Machine-learning estimates, not calculations

[ML-r2SCAN+rVV10] Zr₃AlN(010)/WTe₂(001) stack: work of separation W_sep = 2 J/m^2
[ML-r2SCAN+rVV10] P4/nmm CaHI(001) on F-43m GaN(110): work of separation W_sep = 0.3 J/m^2
[ML-r2SCAN+rVV10] SnO(001)/PbTi₃O₇(001) stack: work of separation W_sep = 0.3 J/m^2
[ML-r2SCAN+rVV10] YB₂(101̄1)/K₂S(111) stack (remark: this method failed a lab check: work of separation): work of separation W_sep = 0.5 J/m^2
[ML-r2SCAN+rVV10] V₃Sb(100)/NiSi(001) stack: work of separation W_sep = 3.5 J/m^2
[ML-r2SCAN+rVV10] Pnma Pt3Ge2(001) on Pnnm Bi2O2S(110) (remark: this method failed a lab check: work of separation): work of separation W_sep = 0.9 J/m^2
[ML-r2SCAN+rVV10] Zr₅Te₄(100)/tetragonal YSi₂(001) stack: work of separation W_sep = 0.8 J/m^2
[ML-r2SCAN+rVV10] I4/mmm CaO2(001) on Cc BiScO3(010): work of separation W_sep = 0.6 J/m^2
[ML-r2SCAN+rVV10] Im-3m Fe(111) on P-3m1 CaMg2N2(0001) (remark: this method failed a lab check: work of separation): work of separation W_sep = 1.5 J/m^2
[ML-r2SCAN+rVV10] Co₂Al₉(001)/RbF(100) stack (remark: this method failed a lab check: work of separation): work of separation W_sep = 0.6 J/m^2
[ML-r2SCAN+rVV10] AlB2-type YSi₂(112̄0)/Pd₃Te₂(110) stack: work of separation W_sep = 2.1 J/m^2
[ML-r2SCAN+rVV10] YGa₂(101̄1)/Cu₂ZnSnS₄(100) stack (remark: this method failed a lab check: work of separation): work of separation W_sep = 1.6 J/m^2
[ML-r2SCAN+rVV10] Zr₂InN(101̄0)/RbO(011) stack (remark: this method failed a lab check: work of separation): work of separation W_sep = 0.4 J/m^2
[ML-r2SCAN+rVV10] P63/mmc Zn(10-10) on P-31m PbSb2O6(10-11) (remark: this method failed a lab check: work of separation): work of separation W_sep = 1.1 J/m^2
[ML-r2SCAN+rVV10] Mo₂B(001)/NaBr(100) stack (remark: this method failed a lab check: work of separation): work of separation W_sep = 0.6 J/m^2
[ML-r2SCAN+rVV10] Pm-3m YB6(110) on Cmcm YSi(010): work of separation W_sep = 2.8 J/m^2
[ML-r2SCAN+rVV10] TbZn(110)/Ni₂B(211) stack: work of separation W_sep = 3.4 J/m^2
[ML-r2SCAN+rVV10] P63/mmc Ti3Al(10-10) on R-3m MoB2(10-11): work of separation W_sep = 5.5 J/m^2
[ML-r2SCAN+rVV10] Cmcm Fe3Al2Si4(001) on R3m GeTe(11-20) (remark: this method failed a lab check: work of separation): work of separation W_sep = 1.9 J/m^2
[ML-r2SCAN+rVV10] Cu(001) on TiSi(001) (FeB structure) (remark: this method has passed no lab check, and failed one on pairs that react): work of separation W_sep = 2.9 J/m^2
[ML-r2SCAN+rVV10] NdCd(111)/CaHBr(001) stack (remark: this method failed a lab check: work of separation): work of separation W_sep = 0.4 J/m^2
[ML-r2SCAN+rVV10] Sm(0001)/Cr₃C₂(101) stack: work of separation W_sep = 3.7 J/m^2
[ML-r2SCAN+rVV10] TaS₂(0001)/InI(010) stack (remark: this method failed a lab check: work of separation): work of separation W_sep = 0.5 J/m^2
[ML-r2SCAN+rVV10] hexagonal Co(0001)/Ti(101̄1) stack: work of separation W_sep = 5 J/m^2
[ML-r2SCAN+rVV10] Cc Cu2GeSe3(010) on P-4m2 InGaP2(112) [zincblende (110)]: work of separation W_sep = 1.5 J/m^2
[ML-r2SCAN+rVV10] P63/mmc GaS(0001) on Fm-3m PbS(111): work of separation W_sep = 0.2 J/m^2
[ML-r2SCAN+rVV10] Pm-3m Ti3InN(100) on Pm-3m PdCu3(100): work of separation W_sep = 3.5 J/m^2
[ML-r2SCAN+rVV10] CuAl(001)/NaInSe₂(101̄4) stack (remark: this method failed a lab check: work of separation): work of separation W_sep = 1.1 J/m^2
[ML-r2SCAN+rVV10] BAs(111)A/Ca₂SnO₄(010) stack: work of separation W_sep = 2.9 J/m^2
[ML-r2SCAN+rVV10] Ba₃SnO(100)/ErMg(110) stack: work of separation W_sep = 1.4 J/m^2
[ML-r2SCAN+rVV10] HfSi₂(010)/AlAs(100) stack (remark: this method failed a lab check: work of separation): work of separation W_sep = 2.3 J/m^2
[ML-r2SCAN+rVV10] film of Ag(111) on LaPO₄(010) (monazite type) (remark: this method failed a lab check: a work of adhesion's change between two substrates): work of separation W_sep = 0.5 J/m^2